Estimates, from a fitted model

# ML-estimated formation enthalpy [eV atom⁻¹]; ML-estimated bulk modulus [gigapascals]; ML-estimated average volume per atom [Å³ per atom]; ML-estimated Debye temperature [K]; ML-estimated highest phonon frequency [cm⁻¹]
Li3Ga = -0.21 27 16.4 327 409
Ir0.67S1.8Ta0.2 = -0.66 140 16.6 325 454
GeSb (germanium antimonide) [P63/mmc, #194] = -0.02 43 26 219 211
Co2O = -0.69 160 10.4 363 467
LiFe(SeO4)2 = -1.20 50 12.6 384 976
GdPd2 = -0.86 120 18.4 233 205
Te2Mo3CN6O30 = -0.89 20 14.5 256 1844
Na2Mg2O3 = -2.40 80 12.0 619 603
AgS2 = -0.09 59 19.6 238 481
BaAg2Mo3S8 = -0.91 64 20 261 447
NaH3F4 = -2.04 17 11.0 306 2115
YbO2 = -3.15 180 12.0 399 635
HfBr = -1.18 44 24 189 197
K4TcIr2Br16 = -1.00 13 32 116 272
HfIn0.7Zn2.3 = -0.30 100 17.5 288 219
Sn8S9 [R-3m, #166] = -0.53 34 24 225 264